These calculated values have been blurred a little, so none is exact

Formula & Space group & Case & Functional & Remark & Result \\
\hline
4H-SiC & P63mc & B on Si's site next to C on Si's site & approximate HSE06 & - & pair binding energy for B$_{Si}^{0}$ + C$_{Si}^{0}$ -> (B$_{Si}$-C$_{Si}$)$^{0}$ (energy released on pairing) 0.59 eV \\
fcc copper & - & H$_{i}$ diffusion & approximate r²SCAN & - & ΔE$_m$ for 3D migration 0.33 eV \\
wurtzite aluminum nitride & - & boron–vacancy defect pair (B$_{Al}$–Vac$_{Al}$) & approximate HSE06 & B_Al–v_Al can rearrange into a lower defect & (1−/2−) double acceptor level above the valence band 2.25 eV \\
monoclinic hafnium oxide & - & strontium–vacancy defect pair (Sr$_{Hf}$–Vac$_{O}$) & approximate HSE06 & - & pair binding energy for Sr$_{Hf}^{2-}$ + Vac$_{O}^{0}$ -> (Sr$_{Hf}$-Vac$_{O}$)$^{2-}$ (energy released on pairing) 0.12 eV \\
beta-silicon nitride & - & vacancy–hydrogen defect pair (Vac$_{Si}$–H$_{i}$) & approximate HSE06 & the host may rearrange around v_Si–H_i(-1); v_Si can rearrange into a lower defect & pair binding energy for Vac$_{Si}^{2-}$ + H$_{i}^{1+}$ -> (Vac$_{Si}$-H$_{i}$)$^{1-}$ (energy released on pairing) 3.17 eV \\
wurtzite GaN & P63mc & Li on Ga's site next to Li on Ga's site & approximate HSE06 & Li_Ga–Li_Ga(-4) may not be converged & pair binding energy for Fermi level at the conduction band minimum (energy released on pairing) -2.18 eV \\
zinc-blende indium phosphide & - & cadmium–magnesium defect pair (Cd$_{In}$–Mg$_{In}$) & approximate HSE06 & the host may rearrange around Cd_In–Mg_In(0) & pair binding energy for neutral pair from neutral constituents (energy released on pairing) 0.26 eV \\
α-quartz silica & P3$_2$21, No. 154 & sulfur–vacancy defect pair (S$_{O}$–Vac$_{O}$) & approximate HSE06 & - & pair binding energy for S$_{O}^{0}$ + Vac$_{O}^{0}$ -> (S$_{O}$-Vac$_{O}$)$^{0}$ (energy released on pairing) 0.36 eV \\
rhombohedral LaAlO3 & R-3c & N on O's site next to a vacancy of O & approximate HSE06 & N_O–v_O(+6) may not be converged & pair binding energy for Fermi level at the valence band maximum (energy released on pairing) -0.28 eV \\
zinc-blende cadmium telluride & - & Hf$_{i}$ diffusion, +4 charge state & approximate r²SCAN & - & ΔE$_m$ for 3D migration 1.6 eV \\
zinc-blende Si$_{0.5}$Ge$_{0.5}$ & - & carbon–antimony defect pair (C$_{Si}$–Sb$_{Si}$), ordered alloy & approximate HSE06 & C_Si–Sb_Si(+1) can rearrange into a lower defect; C_Si(0) can rearrange into a lower defect & pair binding energy for C$_{Si}^{0}$ + Sb$_{Si}^{1+}$ -> (C$_{Si}$-Sb$_{Si}$)$^{1+}$ (energy released on pairing) -0.28 eV \\
alpha-tin monoxide & - & fluorine–vacancy defect pair (F$_{O}$–Vac$_{O}$) & approximate HSE06 & - & (3+/1+) transition level above the valence band -0.05 eV \\
rutile titanium dioxide & - & diffusion of the Sc$_{Ti}$-Vac$_{Ti}$ complex, -5 charge state & approximate HSE06 & The guest and the vacancy have formal charges of one sign, so they may repel, and be kept together only by the definition & ΔE$_m$ for 3D migration 1.61 eV \\
bixbyite scandium oxide & - & Mn$_{i}$ diffusion, +3 charge state, unpaired electrons: 4 & approximate r²SCAN & - & ΔE$_m$ for 3D migration 0.92 eV \\
c-silicon & - & antimony–zinc defect pair (Sb$_{Si}$–Zn$_{Si}$) & approximate HSE06 & at or just beyond a band edge in HSE06 & (1+/0) donor level below the conduction band 1.72 eV \\
theta-Al2O3 & C2/m & Hf on Al's site next to Mg on Al's site & approximate HSE06 & - & (0/1−) acceptor level above the valence band 5.97 eV \\